Estimates, from a fitted model

# ML-estimated static dielectric constant; ML-estimated volume per atom [Å³/atom]
Sr2TbNbSm0.0135Yb0.0045O6.04, 29.2 14.20
FeO7Si2Sr2, 8.7 14.04
europium cadmium oxide Eu2CdO4 [I41/amd, tetragonal], 15.9 14.97
neodymium manganese cobalt oxide Nd2MnCoO6, 17.8 11.47
Ti1.015S1.8O0.2, 67 18.57
La6Fe2Ag2Te3O22, 19.9 13.41
holmium hafnium niobium oxide HoHfNbO6, 22.5 12.18
TaSiAlO6, 12.6 11.20
K2NClO6, 5.2 16.03
RhHS2, 12.1 14.84
Ag2Te0.85S0.15, 20.0 22.4
Cs2SrSe2(H2O)2, 8.1 21.4
Ti3Sb2O9, 75 12.55
K2Hf2S5, 18.8 25.6
cadmium zinc arsenide Cd0.96Zn0.04As2 [I4122, tetragonal], 17.3 24.7
HgAs4O7 [Pmn21, orthorhombic], 11.7 15.58